Surrogate-model predictions

compound & symmetry & system & theory & result \\
\hline
wurtzite GaN & P63mc & Be on Ga's site next to interstitial Co & surrogate DFT-HSE06 & binding energy of the complex (positive means attraction) for Be_Ga (q = 0) + Co_i (q = +2) → (Be_Ga-Co_i) (q = +2) 2.09 eV \\
theta-aluminium oxide & - & K_i-Sn_Al & estimated DFT-HSE06 & binding energy of the complex (positive means attraction) for Fermi level at the valence band maximum -0.46 eV \\
alpha-quartz SiO2 & P3221 & Y on Si's site next to interstitial Cu & surrogate DFT-HSE06 & binding energy of the complex (positive means attraction) for Fermi level at the conduction band minimum -0.05 eV \\
HfO2 & Pca21 & B on Hf's site next to P on O's site & estimated DFT-HSE06 & binding energy of the complex (positive means attraction) for neutral pair from neutral constituents 3.95 eV \\
cuprite dicopper oxide & - & Na_i-In_Cu & ML-DFT-HSE06 & binding energy of the complex (positive means attraction) for Fermi level in the middle of the gap -0.14 eV \\
zircon-type hafnium orthosilicate & - & F_O-Ba_Si & surrogate DFT-HSE06 & binding energy of the complex (positive means attraction) for Ba_Si (q = 0) + F_O (q = +1) → (Ba_Si-F_O) (q = +1) 1.63 eV \\
rutile germanium oxide & P4_2/mnm, no. 136 & La_Ge-F_O & ML-predicted DFT-HSE06 & binding energy of the complex (positive means attraction) for F_O (q = +1) + La_Ge (q = +1) → (F_O-La_Ge) (q = +2) 0.49 eV \\
cubic diamond (carbon) & - & Mo_C-As_C & ML-estimated DFT-HSE06 & binding energy of the complex (positive means attraction) for As_C (q = +1) + Mo_C (q = +2) → (As_C-Mo_C) (q = +3) -2.84 eV \\